These calculated values have been blurred a little, so none is exact

crystal  system  theory  binding energy (positive = bound) for Ba_Hf^2- + V_O^0 -> (Ba_Hf-V_O)^2- [eV]
m-hafnia  Ba-vacancy pair (Ba_Hf–V_O)  approximate hybrid DFT (HSE06)  1.07